# Approximate values from a learned model

ML-r2SCAN+rVV10 gives R-3m PdCoO2(01-12) on P4mm BaTiO3(100) (remark: this method failed a lab check) a work of separation of 1.57 J/m².

ML-r2SCAN+rVV10 gives P-1 Te3SeO8(001) on R-3m RbErO2(10-14) (remark: this method failed a lab check) a work of separation of 0.61 J/m².

ML-r2SCAN+rVV10 predicts that SrHfO3(010) (Pnma) with a LaNi2(100) (Fd-3m) overlayer (remark: this method failed a lab check) has a work of separation of 2.15 J/m².

ML-r2SCAN+rVV10 gives AuSn4(010) (Ccce) with a SrTiN2(001) (P4/nmm) overlayer, coincidence cell 3 (remark: this method failed a lab check) a work of separation of 0.86 J/m².